Provenance: each value below was estimated by a machine-learned model emulating the named method, and none was calculated or measured. Some random noise has been added.

The table lists the surrogate r2SCAN+rVV10 film-substrate work of separation (including relaxation, with the impurity remaining on the surface where it is more stable) for Si-ended X1 oxyorthosilicate-type La2SiO5(010) covered first with 1.1e15 atoms/cm² of B and then with Rh(111) (remark: this method failed a lab check: a work of adhesion's change between two substrates) as 1.5 J/m2.
What does surrogate r2SCAN+rVV10 give for the relaxed separation energy per unit area of an interface holding O at an areal density of 8.7 nm^-2 between Rh(001) and ZnGa2O4(001) (spinel structure) (remark: this method failed a lab check: a work of adhesion's change between two substrates)? 1.1 J/m2.
What does surrogate r2SCAN+rVV10 give for the relaxed separation work of an interface holding a sheet density of 7.4e14 S atoms per cm² between Sb(0001) and Nb-ended NbB2(0001) (aluminium diboride structure) (remark: this method has passed no lab check, and failed one on pairs that react)? 0.6 J/m2.
For Ag(001) in contact with rutile-type IrO2(100) across an interface containing O impurities at 7.1e14 cm⁻² (remark: not checked against measurements), the work of adhesion (energy per area to part the interface into relaxed surfaces, leaving the impurity where the energy is lower) expected from surrogate r2SCAN is 1.6 J/m2.
Turning to a film of K(110) on calcium hexaboride-type YB6(111) with S at a dose of 1.2e15 cm^-2 at the interface (remark: this method has passed no lab check, and failed one on pairs that react), the surrogate r2SCAN+rVV10 relaxed separation work (lower of the values for leaving the impurity on the film or on the substrate) amounts to 1.0 J/m2.
The work of separation (relaxed, with the impurity staying on whichever surface gives the lower energy) obtained with surrogate r2SCAN+rVV10 for V(110) on NaF(001) (rock salt structure) with 12.8 O atoms per square nanometre between them (remark: this method failed a lab check: a work of adhesion's change between two substrates) is 0.5 J/m2.
Note on the Co(0001)/Ti-ended Mn5Si3-type Ti5Si3(0001) junction incorporating S at 8.4 atoms per nm² (remark: not checked against measurements): work of separation with surrogate r2SCAN is about 2.4 J/m².
The surrogate r2SCAN+rVV10 functional places the relaxed interfacial work of separation for Pt(001) on X1 oxyorthosilicate-type La2SiO5(100) with an amount of S equivalent to 0.92 ML between them (remark: this method failed a lab check: a work of adhesion's change between two substrates) at 0.5 J/m².
The predicted relaxed separation work for the Sn(100)/MoO2(-101) (tugarinovite structure) interface after the addition of B impurities at 5.5e14 cm⁻² (remark: this method has passed no lab check, and failed one on pairs that react), using surrogate r2SCAN+rVV10, is about 0.8 J/m2.
Result for a film of Sn(100) on rock salt-type NbN(001) with H at 1.20 monolayer coverage at the interface (remark: this method has passed no lab check, and failed one on pairs that react), surrogate r2SCAN+rVV10 level, separation energy per unit area (after relaxation, impurity kept on the side that minimizes the energy): about 0.8 J/m².
Surrogate r2SCAN puts the relaxed separation work for the TiN(001)/La-ended X1 oxyorthosilicate-type La2SiO5(010) stack with 7.3 atoms/nm² of F between the layers (remark: not checked against measurements) at about 1.25 J/m².
Entry for Mo(110) on N-ended ε-Fe2N-type Ta2N(11-21) with B at an areal density of 9.8 nm^-2 where the two meet (remark: not checked against measurements): surrogate r2SCAN work of separation (relaxed, with the impurity staying on whichever surface gives the lower energy) = about 2.43 J/m².
The surrogate r2SCAN result for the work of separation of the Pt(111)/fluorite-type PbF2(111) interface after the addition of an amount of Ti equivalent to 2/3 ML (remark: not checked against measurements) is 2.3 J/m².
Note on the In(101)/Al-ended γ-LiAlO2-type LiAlO2(101) boundary decorated with 3.6 Si atoms per square nanometre (remark: this method failed a lab check: a work of adhesion's change between two substrates): relaxed separation energy per unit area with surrogate r2SCAN+rVV10 is 1.14 J/m².
Note that the surrogate r2SCAN+rVV10 relaxed adhesion energy (work per area to split the interface, minimized over which surface keeps the impurity) for the CoAl(110)/C54-type TiSi2(111) interface with a sheet density of 4.5e14 Cr atoms per cm² (remark: this method has passed no lab check, and failed one on pairs that react) is 3.4 J/m2.
Estimated relaxed film-substrate work of separation for W(110) on SrO-ended SrTiO3(001) (cubic perovskite structure) with Mn at a dose of 1.2e15 cm^-2 trapped beneath the film (remark: not checked against measurements) (surrogate r2SCAN): 1.4 J/m².
According to surrogate r2SCAN, the relaxed separation work for the Ce(111)/Sr-ended orthorhombic perovskite-type SrHfO3(101) junction incorporating O at 12.1 atoms per nm² (remark: not checked against measurements) equals 1.1 J/m².
The surrogate r2SCAN value of the work of adhesion (energy per area to part the interface into relaxed surfaces, leaving the impurity where the energy is lower) for Al(001) bonded to molybdenum disilicide-type MoSi2(001) with 13.0 Cl atoms per square nanometre in between (remark: not checked against measurements) is 0.84 J/m².
